Every entry in this file is a machine-learned estimate of what the listed functional would return, not a calculated or measured result. Some random noise has been added.

Surrogate r2SCAN meta-GGA puts the interface segregation energy (referenced to the dopant inside the semiconductor, negative if the best interface site attracts it) for C substituting for Si at the interface that SiGe (110) forms with Ni (remark: an idealized interface) at -0.6 eV.
Within the surrogate r2SCAN meta-GGA approximation, the dopant segregation energy (positive if the dopant prefers the semiconductor interior to every interface site) for the GdSi2 (ThSi2 type)/Si (110) heterointerface hosting the Te_Si substitutional defect (remark: an idealized interface) takes the value -2.5 eV.
Applied to an interface between RhSi (FeSi type) and SiGe (001) containing a single O interstitial (remark: an idealized interface), surrogate r2SCAN meta-GGA gives the interface segregation energy (referenced to the dopant inside the semiconductor, negative if the best interface site attracts it) as -0.72 eV.
The predicted bulk-to-interface transfer energy (dopant energy at the best interface site minus that in the semiconductor) for ZrVSi (relaxed from COD 9008332) on SiGe (110) with the Hf_i defect at the interface (remark: an idealized interface), using surrogate r2SCAN meta-GGA, is -3.2 eV.
